Surrogate-model predictions

{"formula": "HZO (HfZrO4)", "sg": "Pc, No. 7", "case": "Mg_Hf-Na_Hf, ordered alloy", "xc": "ML-estimated HSE06", "E_bind (neutral pair from neutral constituents, > 0 is attractive) [eV]": 1.47}
{"formula": "4H-silicon carbide", "case": "Ti_Si-Be_i", "xc": "ML-estimated HSE06", "E_bind (neutral pair from neutral constituents, > 0 is attractive) [eV]": 0.79}
{"formula": "hafnium silicate (HfSiO4)", "sg": "I41/amd, No. 141", "case": "Be_Hf-Mg_Hf", "xc": "ML-HSE06", "remark": "shallow levels aren't counted", "trap level Et − Ev (+1/0) [eV]": 0.41}
{"formula": "diamond-cubic germanium", "case": "As_Ge-Be_Ge", "xc": "estimated HSE06", "E_bind ((As_Ge–Be_Ge)⁻¹ from As_Ge⁺¹ + Be_Ge⁻², > 0 is attractive) [eV]": 0.74}
{"formula": "cuprite copper(I) oxide", "sg": "Pn-3m, No. 224", "case": "Cr hopping between interstitial positions, q=+2", "xc": "ML-HSE06", "migration barrier [eV]": 0.54}
{"formula": "IGZO (InGaZnO4)", "sg": "P2/m, No. 10", "case": "Mn_Ga-Sn_In, ordered alloy", "xc": "ML-predicted HSE06", "E_bind (EF at midgap, > 0 is attractive) [eV]": 0.03}
{"formula": "sinoite (disilicon dinitride oxide)", "case": "C_Si-S_N", "xc": "ML-estimated HSE06", "E_bind ((C_Si–S_N)⁻³ from C_Si⁻² + S_N⁻¹, > 0 is attractive) [eV]": 0.75}
{"formula": "zinc-blende gallium phosphide", "sg": "F-43m, No. 216", "case": "Si_P-Ti_Ga", "xc": "ML-predicted HSE06", "E_bind (neutral pair from neutral constituents, > 0 is attractive) [eV]": 1.66}